Surrogate-model predictions (not simulated directly)

| formula | functional | remark | work of separation [J/m²] |
|---|---|---|---|
| hexagonal MoSe2 (0001)/orthorhombic Sr3Sn2O7 (100) interface | ML-r2SCAN+rVV10 | this method failed a lab check | 0.4 |
| orthorhombic TiSi (110)/hexagonal Hf (0001) interface | ML-r2SCAN+rVV10 | this method failed a lab check | 3.6 |
| rhombohedral Bi (01-12)/orthorhombic Gd3NbO7 (100) interface, fit 2 | ML-r2SCAN+rVV10 | this method failed a lab check | 0.7 |
| orthorhombic NdRhO3 (100)/monoclinic BeP2 (110) interface | ML-r2SCAN+rVV10 | this method failed a lab check | 2.4 |
| cubic NiAl (110)/hexagonal BaAgSb (11-20) interface, fit 3 | ML-r2SCAN+rVV10 | this method failed a lab check | 1.4 |
| trigonal Ge2Sb2Te5 (0001)/ε-GaSe (0001) interface, fit 2 | ML-r2SCAN+rVV10 | this method failed a lab check | 0.2 |
| F-43m GaSb(110) on P63/mmc InSe(0001) | ML-r2SCAN+rVV10 | this method failed a lab check | 0.2 |
| orthorhombic Ni3B (011)/monoclinic Ba2ZnO3 (010) interface | ML-r2SCAN+rVV10 | this method failed a lab check | 1.2 |